However they are worded, all statements below give machine-learned estimates of the named method's results, not calculations or measurements. Some random noise has been added.

Result for an extra Zn atom between lattice sites attached to a dopant-vacancy complex of composition In2V in germanium (remark: all defects neutral), estimated HSE06 level, interstitial-to-cluster binding energy: 2.9 eV.
Using estimated HSE06, we find that the binding energy (drop in energy from two distant neutral defects to one neutral pair) for the first-neighbour pair formed by H at an interstitial site and a single Cu atom replacing Si in Si is 2.0 eV.
With estimated HSE06, the defect-pair binding energy (all species neutral, positive for attraction) for a single Ga atom replacing Si directly beside the Ca-on-Si substitution in silicon is 0.45 eV.
Property: neutral binding energy (referenced to the two isolated neutral defects, positive if pairing is favoured); system: one Cu atom in place of a host Si atom next to the Ni_Si substitutional defect in Si (Fd-3m); estimated HSE06 value: about 0.4 eV.
Note on Sb at a site normally held by Si paired with Nb on the Ge sublattice at nearest-neighbour distance in SiGe, ordered as zinc blende (the real alloy is random): pairing energy (isolated neutral defects minus neutral pair, positive if bound) with estimated HSE06 is 1.1 eV.
The estimated HSE06 neutral binding energy (referenced to the two isolated neutral defects, positive if pairing is favoured) for F at an interstitial site with Cu at an interstitial site as its nearest neighbour in SiGe, ordered as zinc blende (the real alloy is random) is 1.0 eV.
For the F interstitial attached to the As3V cluster in germanium (remark: all defects neutral), we find the estimated HSE06 stepwise interstitial binding energy to be 1.8 eV.
For a vacancy whose nearest neighbours include three P in germanium (remark: all defects neutral), the overall binding energy at the estimated HSE06 level of theory is about 4.4 eV.
The short answer is that the estimated HSE06 defect binding energy (pair and separate parts all uncharged, positive means bound) for the 1NN complex of the Pd-on-Si substitution with a single F interstitial in SiGe is 0.6 eV.
Modelling the Ag_Si substitutional defect paired with Cl substituting for Si at nearest-neighbour distance in silicon with estimated HSE06, one finds that the binding energy (drop in energy from two distant neutral defects to one neutral pair) is about 2.5 eV.
If you need the complex binding energy (sum of the two neutral formation energies minus that of the neutral pair) for a complex of the Cl interstitial and an interstitial Ru atom at nearest-neighbour separation in Si, estimated HSE06 gives 0.7 eV.
For Sc occupying one Si site with one O atom in an interstitial position as its nearest neighbour in SiGe, ordered as zinc blende (the real alloy is random), we find the estimated HSE06 neutral complex binding energy to be 0.8 eV.
The table lists the estimated HSE06 pair binding energy (energy of the isolated neutral defects minus that of the neutral pair) for the Ge monovacancy and the Ta_Ge substitutional defect side by side in SiGe as 2.5 eV.
The estimated HSE06 functional places the neutral-pair binding energy (positive when the pair is more stable than its separate neutral parts) for Ni on the Ge sublattice immediately neighbouring the Au_Ge substitutional defect in SiGe at about 0.3 eV.
Method: estimated HSE06; property: overall binding energy; structure: a vacancy decorated with two C and one As on adjacent substitutional sites in Ge (remark: all defects neutral); value: about 1.7 eV.
Question: For the Cu_i defect with substitutional Au on the Si site as its nearest neighbour in SiGe (remark: all defects neutral), what is the defect-defect binding energy in estimated HSE06? Answer: 0.9 eV.
